Within ML-hybrid DFT (HSE06), Zr3NSe3 [P2_1/m, No. 11] is found to have an estimated band gap of 0.00 eV.